## ScNbZnSn2Pd (P-62m)
ML-r²SCAN results
absorption of a small sphere in water (400 to 700 nm): 12.1 μm²/μm³

## K2Hg3Si2Se8 (C2)
ML-r²SCAN with spin–orbit coupling results
conduction spin splitting: 0.1 meV